Surrogate-model predictions

surrogate HSE06 gives a nearest-neighbor pair of a Mn_i interstitial and a sulfur atom occupying a silicon site in Si-I a binding energy (attraction positive) for S_Si(+1) + Mn_i(+1) → S_Si–Mn_i(+2) of 0.78 eV.

ML-estimated HSE06 gives C on N's site next to interstitial N in alpha-GaN a fixed-charge binding energy for C_N(+1) + N_i(+3) → C_N–N_i(+4) of 3.56 eV.

ML-predicted HSE06 gives Cu at an interstitial site directly beside interstitial Li in monoclinic HfO2 an energy lowering upon pairing, Cu_i(+2) + Li_i(+1) → Cu_i–Li_i(+3) of -0.28 eV.

surrogate HSE06 predicts that S substituting for O paired with Y at a Si site in α-quartz SiO2 (space group P3221) (remark: shallow levels aren't counted) has a ε(+2/+1) above the valence band maximum of 1.41 eV.